GeSiTe$_{3}$ (C2/c), neutral missing tellurium atom (VTe), Te-rich growth conditions by ML-r2SCAN+rVV10 → formation enthalpy 1.27 eV
Li$_{6}$Mg$_{6}$O$_{24}$SbV$_{5}$ (P1), neutral missing oxygen atom ($\mathrm{Va_{O}}$), O-rich growth conditions by ML-r²SCAN → formation enthalpy 2.63 eV
Ag$_{2}$BaS$_{3}$SeSn (P2$_{1}$), neutral missing sulfur atom (VS), S-rich growth conditions by ML-r2SCAN+D4 → formation enthalpy 1.56 eV
Ba2SiS4 (Pnma), neutral S vacancy, S-rich by ML-r²SCAN → formation enthalpy 3.08 eV